Estimated by a model fitted to DFT

- beta-Ga2O3 in C2/m, S on O's site next to Ta on Ga's site: ML-estimated HSE binding energy (positive if they attract) (between neutral defects) -0.06 eV